Crystal  Space group  Theory  Remark  Highest zone-center phonon frequency [cm⁻¹]
Sn3Ca2SrTe6  C2/m  ML-r2SCAN+rVV10  without LO-TO splitting  183
Fr3F5  Pnma  ML-r2SCAN0  without LO-TO splitting  420
MgCaF4  Cmc21  ML-r2SCAN+rVV10  without LO-TO splitting  551
CuFeSr2Ra6O10  P4/nmm  ML-r2SCAN+U  without LO-TO splitting  611